Co2RhNb4Se12 (C2/m) / ML-r2SCAN+rVV10 / cohesive energy 4.76 eV/atom
BaO5Pr2Pt (P4/mbm, No. 127) / ML-DFT (r2SCAN) / Debye temperature of the mean phonon frequency 509 K